Surrogate-model predictions

| crystal | functional | remark | result |
|---|---|---|---|
| tetragonal MnF2 (110)/A-type Nd2O3 (0001) interface | estimated r²SCAN+rVV10 | - | work per unit area to separate the interface into two free surfaces 1.17 J/m² |
| orthorhombic CaTiO3 (001)/rhombohedral AlF3 (10-14) interface | estimated r²SCAN+rVV10 | - | work per unit area to separate the interface into two free surfaces 1.46 J/m² |
| rhombohedral Ni3S2 (21-31)/anti-ThCr2Si2-type Gd2BiO2 (103) interface | estimated r²SCAN+rVV10 | - | work per unit area to separate the interface into two free surfaces 1.45 J/m² |
| Pm-3m VTc(111) on Pm-3m TmIn3(111) | estimated r²SCAN+rVV10 | - | work per unit area to separate the interface into two free surfaces 3.17 J/m² |
| film of Cd (0001) on rock salt-structured NaF (001) | estimated r²SCAN+rVV10 | this method failed a lab check: a work of adhesion's change between two substrates | reversible work per unit area to separate the interface into two free surfaces 0.28 J/m² |
| Fd-3m Si(110) on Pnna SnWO4(010) | estimated r²SCAN+rVV10 | - | work per unit area to separate the interface into two free surfaces 1.08 J/m² |
| P63/mmc PtSn(10-10) on F-43m GaAs(110) | estimated r²SCAN+rVV10 | this method failed a lab check: work of separation | work per unit area to separate the interface into two free surfaces 1.43 J/m² |
| bcc Mo (110)/anti-ThCr2Si2-type Gd2BiO2 (101) interface | estimated r²SCAN+rVV10 | - | work per unit area to separate the interface into two free surfaces 2.13 J/m² |
| tetragonal MnIr (112)/trigonal PtSe2 (0001) interface | estimated r²SCAN+rVV10 | - | work per unit area to separate the interface into two free surfaces 1.64 J/m² |
| tetragonal TaAs (001)/D03 Fe3Al (100) interface | estimated r²SCAN+rVV10 | - | work per unit area to separate the interface into two free surfaces 4.96 J/m² |
| delafossite PtCoO2 (0001)/C15 ScNi2 (110) interface | estimated r²SCAN+rVV10 | - | work per unit area to separate the interface into two free surfaces 5.76 J/m² |
| tetragonal Sn (100)/hexagonal Zr5Al3C (10-10) interface | estimated r²SCAN+rVV10 | - | work per unit area to separate the interface into two free surfaces 2.25 J/m² |
| Pb(001) on IrO2(110) (rutile structure) | estimated r²SCAN+rVV10 | this method has passed no lab check, and failed one on pairs that react | reversible work per unit area to separate the interface into two free surfaces 1.75 J/m² |
| cubic MgAg (100)/orthorhombic GeAsSe (001) interface | estimated r²SCAN+rVV10 | this method failed a lab check: work of separation | work per unit area to separate the interface into two free surfaces 1.02 J/m² |
| Pt(111) on B-ended ScB2(0001) (aluminium diboride structure) | estimated r²SCAN+rVV10 | this method has passed no lab check, and failed one on pairs that react | reversible work per unit area to separate the interface into two free surfaces 4.76 J/m² |
| cubic HoTe (100)/orthorhombic BaAg2 (121) interface | estimated r²SCAN+rVV10 | - | work per unit area to separate the interface into two free surfaces 1.01 J/m² |
| film of CuAu (101) on CuAl2-structured Mo2B (101) | estimated r²SCAN+rVV10 | this method has passed no lab check, and failed one on pairs that react | reversible work per unit area to separate the interface into two free surfaces 3.41 J/m² |
| Co(0001) on SiO2(111) (α-cristobalite structure) | estimated r²SCAN+rVV10 | this method failed a lab check: a work of adhesion's change between two substrates | reversible work per unit area to separate the interface into two free surfaces 0.92 J/m² |
| tetragonal FePt (101)/tetragonal Ta2B (101) interface | estimated r²SCAN+rVV10 | - | work per unit area to separate the interface into two free surfaces 4.15 J/m² |
| orthorhombic Cu3Sn (001)/tetragonal TiSb2 (101) interface | estimated r²SCAN+rVV10 | - | work per unit area to separate the interface into two free surfaces 1.41 J/m² |
| tetragonal FePd (101)/fcc Au (111) interface | estimated r²SCAN+rVV10 | - | work per unit area to separate the interface into two free surfaces 2.8 J/m² |
| fcc Al (100)/antifluorite Rh2P (110) interface | estimated r²SCAN+rVV10 | - | work per unit area to separate the interface into two free surfaces 3.32 J/m² |
| cubic LuS (100)/orthorhombic VB (010) interface | estimated r²SCAN+rVV10 | - | work per unit area to separate the interface into two free surfaces 2.37 J/m² |
| film of Mg (0001) on wolframite-structured MgWO4 (010) | estimated r²SCAN+rVV10 | this method failed a lab check: a work of adhesion's change between two substrates | reversible work per unit area to separate the interface into two free surfaces 0.61 J/m² |